# Learned estimates of DFT results

Task: estimate the ML-DFT (PBEsol) result for Tb16InP15 (Im-3m).
Answer: bulk modulus B 89 GPa

Task: estimate the ML-r2SCAN meta-GGA result for Ca9Cu2Ag4P3 (R3m, no. 160).
Answer: bulk modulus B 39.7 GPa

Q: What does ML-r2SCAN meta-GGA give for CaZrZnIn3Au2 (Cm, no. 8)?
A: The bulk modulus B is 81 GPa.

Task: estimate the ML-r2SCAN meta-GGA result for Mn6Ge5Bi5Rh4 (Pnma, no. 62).
Answer: bulk modulus B 80 GPa